Estimates for ideal, clean interfaces

Within surrogate r2SCAN+rVV10, Hf(0001) on top of CuAl2-type Ta₂Si(101) (remark: this method has passed no lab check, and failed one on pairs that react) is found to have an interfacial cleavage energy of 4.2 J m⁻².
Within surrogate r2SCAN+rVV10, cubic Au(110) on an orthorhombic SrZrO₃(001) substrate (remark: this method failed a lab check: work of separation) is found to have a work of separation (WoS) of 1.1 J m⁻².
cubic LaH₂(111) on a cubic Co(100) substrate was studied in surrogate r2SCAN+rVV10, where its work of separation (WoS) equals 2.5 J m⁻².
Within surrogate r2SCAN+rVV10, P63/mmc Tb(10-11) on Im-3m V(100) is found to have a work of separation (WoS) of 2.9 J m⁻².
Within surrogate r2SCAN+rVV10, hexagonal NbN(10-11) on a tetragonal Hf₅Te₄(110) substrate is found to have a work of separation (WoS) of 2.3 J m⁻².
Within surrogate r2SCAN+rVV10, tetragonal NbGa₃(101) on a trigonal TiTe₂(0001) substrate is found to have a work of separation (WoS) of 1 J m⁻².
Within surrogate r2SCAN+rVV10, cubic Co₂FeAl(100) on an orthorhombic BiInO₃(100) substrate (remark: this method failed a lab check: work of separation) is found to have a work of separation (WoS) of 2.3 J m⁻².
R-3m Ge4As2Te7(0001) on I4/m Ga2Te5(100) was studied in surrogate r2SCAN+rVV10, where its work of separation (WoS) equals 0.2 J m⁻².